Values estimated by a neural network for materials that may not exist (not calculations).

amorphous Ge26As4Te55S15 by ML-r²SCAN+D3 (remark: a learned potential made the glass) -> formation energy per atom (ΔE_f) 0.00 eV per atom
amorphous Si32Sr26Al26Sc16 oxide by ML-r2SCAN (remark: a learned potential made the glass) -> formation energy per atom (ΔE_f) -3.24 eV per atom
amorphous La39V32Si29 oxide by ML-r2SCAN (remark: a learned potential made the glass) -> formation energy per atom (ΔE_f) -3.14 eV per atom
amorphous 90Ga2O3-10Al2O3 (mol%) by ML-r2SCAN (remark: a learned potential made the glass) -> formation energy per atom (ΔE_f) -2.33 eV per atom
amorphous 30.7Al2O3-28.8MgO-22.2SiO2-18.3TiO2 (mol%) by ML-r2SCAN (remark: a learned potential made the glass) -> formation energy per atom (ΔE_f) -3.05 eV per atom
amorphous Sb37Sr34Mg29 oxide by ML-r2SCAN (remark: a learned potential made the glass) -> formation energy per atom (ΔE_f) -2.56 eV per atom
amorphous Ga45Se55 by ML-r²SCAN+D3 (remark: a learned potential made the glass) -> formation energy per atom (ΔE_f) -0.64 eV per atom
amorphous Ge0.55Al0.45O1.021N0.503 by ML-r2SCAN (remark: a learned potential made the glass) -> formation energy per atom (ΔE_f) -1.96 eV per atom
amorphous Ga29S71 by ML-r²SCAN+D3 (remark: a learned potential made the glass) -> formation energy per atom (ΔE_f) -0.41 eV per atom
amorphous As38Si16Ge9Se37 by ML-r²SCAN+D3 (remark: a learned potential made the glass) -> formation energy per atom (ΔE_f) -0.11 eV per atom
amorphous Si86V14 oxide by ML-r2SCAN (remark: a learned potential made the glass) -> formation energy per atom (ΔE_f) -2.86 eV per atom
amorphous Al0.6Si0.33Sr0.07O1.289N0.227 by ML-r2SCAN (remark: a learned potential made the glass) -> formation energy per atom (ΔE_f) -2.76 eV per atom